{"compound": "PtHfC2", "space_group": "R-3m", "system": "neutral C vacancy, C-rich", "method": "ML-DFT (r2SCAN)", "formation energy [eV]": -0.19}
{"compound": "(001) orthorhombic TbTeBr surface", "space_group": "Pmmn", "method": "ML-r2SCAN+rVV10", "remark": "4f levels left out", "ionization energy [eV]": 5.94}
{"compound": "tetragonal Sn2Tl2CaSr4O12", "space_group": "I4/mmm", "system": "O interstitial (O_i)", "method": "ML-hybrid DFT (HSE06)", "remark": "further charges may be stable", "transition level above valence band (+1/0) [eV]": 0.54}
{"compound": "(010) triclinic Zn4Ag7Cu surface", "space_group": "P-1", "method": "ML-BEEF-vdW, on RPBE's structures", "adsorption energy of CO by BEEF-vdW [eV]": -0.22}
{"compound": "(111) monoclinic CuBiGe2S6 surface", "space_group": "C2/c", "method": "ML-DFT (r2SCAN)", "ionization energy [eV]": 5.48}
{"compound": "NaSi5As2", "space_group": "C2/m", "method": "ML-hybrid DFT (HSE06)", "electronic permittivity": 9.3}
{"compound": "orthorhombic Bi2GeO5", "space_group": "Cmc21", "method": "ML-r2SCAN+rVV10, without spin-orbit coupling, averaged at 300 K, over all directions", "mean hole mass [mₑ]": 2.10}
{"compound": "tetragonal Sn2IrO6", "space_group": "P42/mnm", "method": "ML-r2SCANh", "estimated band gap [eV]": 1.16}
{"compound": "tetragonal Ag10Ga3Tl5Lu2Se20", "space_group": "I-4", "method": "ML-r2SCAN, quasi-harmonic to first order", "mean linear thermal expansion at 300 K by r2SCAN [10⁻⁶/K]": 5.7}
{"compound": "Ca2Cd3S8", "space_group": "P-1", "method": "ML-r2SCAN+U", "remark": "without LO-TO splitting", "highest zone-center phonon frequency [cm-1]": 472}
{"compound": "trigonal Ti6OCl2", "space_group": "P-31m", "method": "ML-DFT (r2SCAN)", "phonon-limited resistivity at 300 K [μΩ cm]": 100}
{"compound": "monoclinic V2Cd3O6", "space_group": "C2/m", "method": "ML-DFT (r2SCAN)", "estimated band gap [eV]": 0.07}
{"compound": "Ga0.3125Al0.6875N–Al0.625In0.375N heterointerface grown on Al0.1875Ga0.8125N(10−10)", "method": "ML-HSE06 + spin-orbit coupling", "remark": "this method failed a lab check", "hole barrier from the first layer into the second [eV]": -0.46}
{"compound": "amorphous As15Ge17S68", "method": "ML-r2SCAN+rVV10", "remark": "a learned potential made the glass", "Young's modulus [GPa]": 13.0}
{"compound": "tetragonal Cd2Au4Ba", "space_group": "I4/mmm", "method": "ML-DFT (r2SCAN)", "plasma frequency [eV]": 4.85}
{"compound": "cubic CuF2", "space_group": "Pa-3", "method": "ML-r2SCAN+U and HSE06", "electronic permittivity": 2.65}
{"compound": "tetragonal BiGaCo2Hf2", "space_group": "I-42d", "method": "ML-hybrid DFT (HSE06)", "estimated band gap [eV]": 1.26}
{"compound": "monoclinic AgKRbF6", "space_group": "Cm", "method": "ML-DFT (r2SCAN)", "remark": "without LO-TO splitting", "highest zone-center phonon frequency [cm-1]": 575}
{"compound": "triclinic ScTm2TeI13", "space_group": "P-1", "method": "ML-DFT (r2SCAN)", "mean electron effective mass [m_e]": 2.15}
{"compound": "film of Cd (0001) on Mo2C (111)", "method": "ML-r2SCAN+rVV10", "remark": "this method failed a lab check", "work of separation [J/m²]": 2.27}
{"compound": "tetragonal TiInNiGe4Rh8", "space_group": "P4mm", "method": "ML-DFT (r2SCAN)", "plasma frequency [eV]": 2.58}
{"compound": "tetragonal W3Cr7La14O50", "space_group": "I41/acd", "method": "ML-DFT (r2SCAN)", "static dielectric constant": 16.4}
{"compound": "trigonal NpSc2Ba3O9", "space_group": "P-3m1", "method": "ML-r2SCAN+U", "estimated band gap [eV]": 2.26}
{"compound": "amorphous Ge8W7Te67S18", "method": "ML-r2SCAN with HSE06's shift", "remark": "a learned potential made the glass; this method failed a lab check", "estimated Tauc gap [eV]": 0.67}